Task: estimate the ML-RPBE result for the (331) surface of BaSi2 (space group Fd-3m).
Answer: OH adsorption energy using the revised PBE functional of Hammer, Hansen and Nørskov -1.3 eV

Q: What does ML-r²SCAN+rVV10 give for a neutral vacancy on the tellurium sublattice in AlInTeCl₄ (space group I4̄, No. 82) (Te-rich)?
A: The formation energy is 1.6 eV.

Q: What does ML-DFT (r2SCAN) give for the (01-15) surface of Sr2MgTeO6 (space group R-3m)?
A: The VBM depth below vacuum is 5.5 eV.

Q: What does ML-DFT (r2SCAN) give for the Pd–Cu exchange defect in Pd₅Ni₂Cu₃Sr₅ (space group C2, No. 5) (charge: 0)?
A: The energy cost of swapping two nearby atoms is 0.2 eV.

Q: What does ML-r²SCAN+U give for NiBr₂O₆ (space group P3, No. 143)?
A: The incompressibility is 31 GPa.

Task: estimate the ML-DFT (r2SCAN) result for the (010) surface of Ga4SbS8 (space group Cm).
Answer: surface energy γ 0.2 J m-2

Q: What does ML-hybrid DFT (HSE06) give for Ba2TeO5 (space group I4mm)?
A: The high-frequency dielectric constant is 3.3.

Task: estimate the ML-DFT-PBEsol result for Hf5Al2C3 (space group R-3m).
Answer: room-temperature resistivity 18 μΩ cm

Task: estimate the ML-hybrid DFT (HSE06) result for PtCa₂O₄ (space group Pbam, No. 55).
Answer: predicted energy band gap 2.8 eV

Q: What does ML-r²SCAN+rVV10 with HSE06 band edges give for a Be (0001)/Y₂Si₂O₇ (111) (thortveitite type) stack?
A: The n-type Schottky barrier height is 2.5 eV.

Task: estimate the ML-r²SCAN+rVV10 result for cubic FeNi₃ (110) deposited on orthorhombic NiGe (001) (remark: this method failed a lab check).
Answer: ideal work of separation 3.7 J m-2

Q: What does ML-DFT (r2SCAN) give for Nb3Zr3CoAg2 (space group Pmmm)?
A: The predicted energy band gap is 0.0 eV.

Task: estimate the ML-r²SCAN+rVV10 result for C₁₂H₁₈Hf₄O₆ (space group P2₁/c, No. 14).
Answer: hole eff. mass 6 m_0

Task: estimate the ML-DFT (r2SCAN) result for Ga₂IrMgSr₂ (space group Ibam, No. 72).
Answer: elastic shear modulus 24 GPa

Task: estimate the ML-r²SCAN+rVV10 result for PdSrBa (space group C2/m, No. 12).
Answer: plasma energy 2.3 eV

Q: What does ML-DFT (r2SCAN) give for a crystalline TiZr electrode on ZrO₂ (remark: a learned potential made the glass)?
A: The work of separation W_sep without relaxation is 4.7 J m-2.